Machine-learning estimates, not calculations

We ran ML-estimated r2SCAN+rVV10 on Imma BaAg2(112) on P4/mbm Ta3B2(110) and found that its W$_{sep}$ is 2.26 J/m2. We ran ML-estimated r2SCAN+rVV10 on P6422 TaSi2(10-11) on C2/m BiSe2(10-1) (remark: this method failed a lab check: work of separation) and found that its W$_{sep}$ is 1.81 J/m2. When P41212 Ti5Si4(001) on Pm-3m LaPd3(100) is calculated with ML-estimated r2SCAN+rVV10, the W$_{sep}$ is 4.19 J/m2. When NbB (010)/MgSiN$_2$ (100) is calculated with ML-estimated r2SCAN+rVV10 (remark: this method failed a lab check: work of separation), the W$_{sep}$ is 2.76 J/m2.